Surrogate-model predictions

formula, symmetry, case, functional, remark, result
GaN (gallium nitride), -, Ti incorporated on the Ga sublattice neighboring P incorporated on the N sublattice (Ti_Ga–P_N), surrogate DFT-HSE06, shallow levels aren't counted, (+1/0) thermodynamic transition level above the valence band edge 2.75 eV
m-ZrO2, -, Ni in an interstitial position neighboring Sn incorporated on the Zr sublattice (Ni_i–Sn_Zr), surrogate DFT-HSE06, -, "binding energy of the complex (Sn_Zr^0 + Ni_i^+3 → (Sn_Zr–Ni_i)^+3, energy released on pairing) 0.22 eV"
AlN (aluminum nitride), -, Ta incorporated on the Al sublattice neighboring Sn incorporated on the Al sublattice (Ta_Al–Sn_Al), ML-estimated DFT-HSE06, shallow levels aren't counted, (+2/+1) thermodynamic transition level above the valence band edge 3.27 eV
polar orthorhombic HfO2, #29, K in an interstitial position neighboring an O vacancy (K_i–V_O), ML-estimated DFT-HSE06, -, "binding energy of the complex (V_O^+2 + K_i^+1 → (V_O–K_i)^+3, energy released on pairing) 0.15 eV"
alpha-quartz SiO2, P3221, B on Si's site next to Be on Si's site, ML-DFT-HSE06, -, "binding energy of the complex (B_Si^0 + Be_Si^0 → (B_Si–Be_Si)^0, energy released on pairing) 1.76 eV"
anatase TiO2, -, Y incorporated on the Ti sublattice neighboring Mo incorporated on the Ti sublattice (Y_Ti–Mo_Ti), ML-DFT-HSE06, -, "binding energy of the complex (Mo_Ti^+2 + Y_Ti^0 → (Mo_Ti–Y_Ti)^+2, energy released on pairing) 0.03 eV"
monoclinic ordered Hf0.5Zr0.5O2, #7, "La incorporated on the Zr sublattice neighboring I incorporated on the O sublattice (La_Zr–I_O), ordered alloy structure", surrogate DFT-HSE06, -, "binding energy of the complex (I_O^+5 + La_Zr^+2 → (I_O–La_Zr)^+7, energy released on pairing) 0.96 eV"
theta-Al2O3, #12, In incorporated on the Al sublattice neighboring Cl incorporated on the O sublattice (In_Al–Cl_O), ML-DFT-HSE06, -, "binding energy of the complex (Cl_O^+1 + In_Al^0 → (Cl_O–In_Al)^+1, energy released on pairing) 0.14 eV"
monoclinic Ga2O3 (gallium oxide), #12, "diffusion of O-site I via O vacancies, β-phase, 1+ charge state", estimated DFT-HSE06, -, migration barrier 3.84 eV
GaAs (gallium arsenide), -, O incorporated on the As sublattice neighboring I incorporated on the As sublattice (O_As–I_As), ML-DFT-HSE06, -, "binding energy of the complex (neutral defects, energy released on pairing) 1.48 eV"
4H-SiC, -, vanadium incorporated on the Si sublattice neighboring S incorporated on the Si sublattice, ML-DFT-HSE06, shallow levels aren't counted, (+2/+1) thermodynamic transition level below the conduction band edge 2.09 eV
bixbyite In2O3, Ia-3, Na on In's site next to P on In's site, surrogate DFT-HSE06, shallow levels aren't counted, (+1/0) thermodynamic transition level above the valence band edge 0.61 eV
GaP (gallium phosphide), -, P vacancy neighboring La incorporated on the Ga sublattice (V_P–La_Ga), ML-estimated DFT-HSE06, -, "binding energy of the complex (La_Ga^0 + V_P^+3 → (La_Ga–V_P)^+3, energy released on pairing) 1.06 eV"
rhombohedral perovskite LaAlO3, -, Cl in an interstitial position neighboring Re incorporated on the Al sublattice (Cl_i–Re_Al), ML-DFT-HSE06, shallow levels aren't counted, (+1/0) thermodynamic transition level above the valence band edge 3.19 eV
diamond cubic Si, Fd-3m, interstitial C next to interstitial Cr, surrogate DFT-HSE06, shallow levels aren't counted, (+1/0) thermodynamic transition level above the valence band edge 0.25 eV
hexagonal BN, -, Co in an interstitial position neighboring Sb incorporated on the B sublattice (Co_i–Sb_B), ML-estimated DFT-HSE06, shallow levels aren't counted, (+1/0) thermodynamic transition level above the valence band edge 3.03 eV
MgO (magnesium oxide), -, Mn in an interstitial position neighboring Sc incorporated on the Mg sublattice (Mn_i–Sc_Mg), ML-DFT-HSE06, -, "binding energy of the complex (neutral defects, energy released on pairing) 1.09 eV"